Surrogate-model predictions

crystal, theory, remark, ideal work of separation (W_sep) [J/m^2]
tetragonal PbClF(001) deposited on antifluorite K2Te(111), ML-r2SCAN+rVV10, -, 0.19
trigonal TiSe2(0001) deposited on high-temperature BaSiO3(001), ML-r2SCAN+rVV10, this method failed a lab check: work of separation, 0.32
Pnma Cr3C2(101) on Fm-3m Au(110), ML-r2SCAN+rVV10, -, 3.05
CsCl-type TiRe(100) deposited on hexagonal WC(11-20), ML-r2SCAN+rVV10, -, 5.73
ε-Ni3N(0001) deposited on cubic ScAs(100), ML-r2SCAN+rVV10, -, 2.77
tetragonal WB(001) deposited on sillenite-type Bi12SiO20(100), ML-r2SCAN+rVV10, this method failed a lab check: work of separation, 1.4
P-6m2 WC(10-10) on I41/amd Sn(101), ML-r2SCAN+rVV10, -, 2.11
GdFeO3-type SrRuO3(010) deposited on orthorhombic CaSnO3(010), ML-r2SCAN+rVV10, this method failed a lab check: work of separation, 3.02
Pmmn RuB2(100) on Pm-3m TbHg(110), ML-r2SCAN+rVV10, -, 2.94
cubic Fe(110) deposited on orthorhombic LaLuO3(100), ML-r2SCAN+rVV10, this method failed a lab check: work of separation, 1.74
hexagonal Zn(0001) deposited on rhombohedral Bi2Te2Se(0001), ML-r2SCAN+rVV10, this method failed a lab check: work of separation, 0.45
tetragonal MoSi2(001) deposited on orthorhombic SrSi6N8(100), ML-r2SCAN+rVV10, this method failed a lab check: work of separation, 2.17
cubic Nb3Sn(110) deposited on wolframite-type InNbO4(110), ML-r2SCAN+rVV10, this method failed a lab check: work of separation, 2.9
hexagonal ScB2(10-11) deposited on tetragonal TiSb2(110), ML-r2SCAN+rVV10, -, 1.95
hexagonal Co(10-10) deposited on orthorhombic HfSi2(021), ML-r2SCAN+rVV10, -, 3.79
tetragonal Co2B(101) deposited on tetragonal Nb3B2(100), ML-r2SCAN+rVV10, -, 4.79
rhombohedral Bi2Te3(0001) deposited on cubic PbS(111), ML-r2SCAN+rVV10, -, 0.28
tetragonal TaTe4(100) deposited on hexagonal Ti(10-10), ML-r2SCAN+rVV10, -, 2.51
cubic CoO(100) deposited on orthorhombic OsP2(101), ML-r2SCAN+rVV10, -, 1.27
orthorhombic PtSi(101) deposited on hexagonal CdS(0001)A, ML-r2SCAN+rVV10, this method failed a lab check: work of separation, 1.12
Cu3Au-type VIr3(100) deposited on tetragonal CuMnAs(100), ML-r2SCAN+rVV10, -, 4.17
rock-salt ThGe(100) deposited on α-Ti3SiC2(10-12), ML-r2SCAN+rVV10, -, 2.36
orthorhombic Hf3AlN(001) deposited on body-centered cubic W(110), ML-r2SCAN+rVV10, -, 4.32
orthorhombic Ir2Si(100) deposited on 413 MAX phase AlTi4N3(0001), ML-r2SCAN+rVV10, -, 5.89